Estimated by a model fitted to DFT

formula & space group & case & method & remark & result \\
\hline
monoclinic ZrO2 & - & Ba on Zr's site next to Ca on Zr's site & ML-predicted HSE06 & shallow levels aren't counted & transition level above valence band (-2/-4) 2.27 eV \\
Al2O3 & C2/m & nickel migration by the interstitial mechanism, θ-phase, charge +1 & ML-r2SCAN & - & migration barrier 0.16 eV \\
zinc-blende GaAs & - & W on Ga's site next to interstitial Be & surrogate HSE06 & shallow levels aren't counted & location of ε(+1/0) above the valence band edge 1.05 eV \\
In0.5Ga0.5As, with In and Ga in alternate (001) planes (the real alloy is mostly random) & - & Sn on the In sublattice next to Hf on the In sublattice & ML-predicted HSE06 & - & binding energy (positive if they attract) (Fermi level at the valence band's top) -0.27 eV \\
zinc-blende ZnS & F-43m & nearest-neighbor pair of Ti at a Zn site and Sn on the Zn site & ML-estimated HSE06 & - & fixed-charge binding energy (q = +2) 0.29 eV \\
ZnTe & F-43m & S migration by the vacancy mechanism, zinc-blende, on Te's site, paired with a vacancy of Te, charge +2 & surrogate r2SCAN & - & migration energy 1.45 eV \\
4H-SiC & - & F on Si's site next to Ti on Si's site & ML-HSE06 & shallow levels aren't counted & ε(+2/+1) above the valence band maximum 0.52 eV \\
wurtzite ZnO & - & nearest-neighbour pair of the Co_i defect and one Fe atom in an interstitial position & estimated HSE06 & - & binding energy at E_F = mid-gap -0.31 eV \\